{"compound": "PPd5Pt2", "space_group": "Pbam", "method": "ML-r²SCAN", "plasma energy ħω_p [eV]": 3.60}
{"compound": "N3S3V2Zr4", "space_group": "C2/c", "method": "ML-r²SCAN", "E_f [eV/atom]": -1.65}